A fitted model's guesses for real and hypothetical materials:

- distrontium germanide (100)/hexagonal boron nitride (0001) heterojunction: ML-r²SCAN+rVV10 with HSE06 band edges barrier height for electrons going from BN to Sr2Ge -0.05 eV
- Sr2ZnAs2 (No. 72), at a temperature of 300 K: ML-r²SCAN+rVV10 phonon thermal diffusivity 1.50 mm²/s